Approximate values from a learned model for possibly hypothetical materials.

Calculations on monoclinic Cu3ZrIr [C2/m, no. 12] with ML-r2SCAN yield a free-carrier plasma frequency of 3.54 eV.
With ML-r2SCAN+rVV10 on a learned potential's paths, we obtain for Se migration by the vacancy mechanism in TaSe2 [P63/mmc] (charge: -2, path: the easiest) an Em of 1.44 eV.
Calculations on Hf(10-10) [P6_3/mmc] grown on Bi4Ge3O12(100) [I-43d] with ML-r2SCAN+rVV10 (remark: this method failed a lab check) yield a work of separation of 4.69 J m-2.
With ML-r2SCAN, we obtain for tetragonal MgSiAs2 [P-42c, no. 112] (at T = 300 K) a κL (isotopically pure) of 20.8 W/m·K.
With ML-r2SCAN, we obtain for the Nb–Zn antisite pair in trigonal Mg3ZnNb2O9 [P-3m1, no. 164] (charge: 0) an energy cost of swapping two nearby atoms of 1.01 eV.
With ML-r2SCAN+rVV10 with HSE06 band edges, we obtain for monolayer SnSe2 on Ir(111) (remark: this method failed a lab check) an electron barrier height of 0.11 eV.
With ML-HSE06 + SOC, we obtain for the In0.0625Ga0.9375As/GaP heterojunction grown on GaAs(001) (remark: this method failed a lab check) a conduction-band offset (GaP minus In0.0625Ga0.9375As) of 0.11 eV.
Calculations on triclinic CeErGaPd [P-1, no. 2] with ML-r2SCAN yield an electron-phonon resistivity at 300 K of 129 μΩ cm.
Calculations on Ge2Sb2Te5(0001) [P-3m1] grown on GaAs(100) [F-43m] with ML-r2SCAN+rVV10 (remark: this method failed a lab check) yield a work of separation of 0.40 J m-2.
With ML-RPBE, we obtain for a hexagonal Hf7Si(11-20) slab [P-6m2, no. 187] an E_ads(H) from RPBE of -0.91 eV.
Calculations on ML MoS2 supported on TaS2 with ML-r2SCAN+rVV10 yield a work of separation without relaxation of 0.32 J m-2.
Calculations on amorphous Ag19S81 with ML-r2SCAN+rVV10 (remark: a learned potential made the glass) yield a ρ of 3.46 g/cc.
Calculations on substitutional N on the S site in orthorhombic IrS2 [Pnma, no. 62] with ML-r2SCAN with HSE06 band edges (remark: further charges may be stable) yield an acceptor ionization energy (0/−) of 0.10 eV.
With ML-r2SCAN+rVV10, we obtain for LaCuOSe(100) [P4/nmm] grown on Ca2Si(001) [Pnma] (remark: this method failed a lab check) a work of separation of 1.28 J m-2.
Calculations on monoclinic La4Ir2S [C2/m, no. 12] with ML-r2SCAN+D4 yield a bulk modulus of 51.1 GPa.
Calculations on Al2CS [Pna21] with ML-r2SCAN (remark: without LO-TO splitting) yield a highest Γ-point phonon frequency of 776 cm^-1.
With ML-HSE06, we obtain for non-crystalline SiO2–Y2O3 (82.4 mol% SiO2, 17.6 mol% Y2O3) (remark: a learned potential made the glass) an estimated bandgap with tail states of 5.84 eV.
Calculations on the (110) surface of LaPt2GaGe [P4/nmm] with ML-r2SCAN yield a surface energy per unit area of 1.19 J m-2.
With ML-r2SCAN, we obtain for the neutral Sr vacancy in orthorhombic SrMg2Rh [Cmcm, no. 63] (Sr-rich limit) a formation energy of 2.25 eV.
Calculations on a hexagonal Sc3MnAlS7(12-30) slab [P6_3, no. 173] (from the bulk band edges) with ML-r2SCAN yield a valence band maximum below the vacuum level of 5.82 eV.
With ML-r2SCAN+U, we obtain for orthorhombic KLuMnO3 [Cmcm, no. 63] a mh* of 5.1 mₑ.
Calculations on amorphous B52Ta48 oxide with ML-r2SCAN+rVV10 (remark: a learned potential made the glass) yield a ρ of 5.19 g/cc.
With ML-r2SCAN with hybrid band edges, we obtain for Hf0.7Y0.3O1.85 on an InGaAs2 substrate (remark: a learned potential made the glass; this method failed a lab check) an electron barrier height of 2.86 eV.
Calculations on orthorhombic ZrMnSi [Pnma, no. 62] with ML-r2SCAN yield a shear modulus G of 97 GPa.
Calculations on substitutional Fe on the O site in triclinic BiCuMo2O8 [P-1, no. 2] with ML-r2SCAN with HSE06 band edges (remark: further charges may be stable) yield an acceptor ionization energy (0/−) of 1.14 eV.
With ML-r2SCAN, we obtain for rhombohedral Ca9Hf5Mg2Mo3O30 [R3, no. 146] a Tr(κL)/3 of the isotopically pure material at 300 K (BTE, r2SCAN functional) of 2.54 W/m·K.
With ML-r2SCAN, we obtain for amorphous La50Si28Mg22 oxide (remark: a learned potential made the glass) a formation energy of -3.37 eV atom⁻¹.
Calculations on amorphous Fe68B19Mo13 with ML-r2SCAN (remark: a learned potential made the glass) yield a ρ of 7.81 g/cc.
With ML-r2SCAN+rVV10, we obtain for tetragonal Pb9O4I10 [P4/n, no. 85] an electron effective mass of 0.68 mₑ.
Calculations on tetragonal LaAl44Si15 [P4/m, no. 83] with ML-r2SCAN yield a free-carrier plasma frequency of 5.86 eV.
Calculations on an orthorhombic ZnCr2Po4(122) slab [Pnma, no. 62] with ML-r2SCAN+U yield a surface energy per unit area of 0.43 J m-2.
Calculations on trigonal ZnReCl6 [P-31c, no. 163] with ML-r2SCAN+D4 yield a bulk modulus of 18.2 GPa.